Values estimated by a neural network (not simulated directly)

YNiPt [P63mc] / ML-r²SCAN / ε2^inter(3 eV) 12.7
La6Ge3TeSe2 [P-6] / ML-r2SCAN+rVV10 / ε2^inter(3 eV) 8.5
Pd2Zn15La2 [R-3m] / ML-r²SCAN / ε2^inter(3 eV) 12.0
YTiGa2 [P4/mmm] / ML-r²SCAN / ε2^inter(3 eV) 15.0
BiGeO4 [I41md] / ML-r²SCAN / ε2^inter(3 eV) 2.37
CuIrRhHf [Pmmm] / ML-r²SCAN / ε2^inter(3 eV) 24.5
TlRh2As2 [Amm2] / ML-r²SCAN / ε2^inter(3 eV) 13.9
Ca3PdIn3Ge2 [P-62m] / ML-r²SCAN / ε2^inter(3 eV) 14.1
Zn7Ti5Am7Cs7Te29 [P-62m] / ML-r2SCAN+rVV10 / ε2^inter(3 eV) 6.34
Sn2Ag3CoZn5Sr [R-3m] / ML-r²SCAN / ε2^inter(3 eV) 14.4
LaAu3Si [C2/m] / ML-r²SCAN / ε2^inter(3 eV) 9.8
PdRhCo6 [Cmmm] / ML-r²SCAN / ε2^inter(3 eV) 15.0
Sn3InNi4Al2 [P-4m2] / ML-r²SCAN / ε2^inter(3 eV) 13.6
Mo6Ga2Nb [P-1] / ML-r²SCAN / ε2^inter(3 eV) 24.9
AlY5As2 [I4/mcm] / ML-r²SCAN / ε2^inter(3 eV) 8.6
Ru6InSi5 [Immm] / ML-r²SCAN / ε2^inter(3 eV) 14.8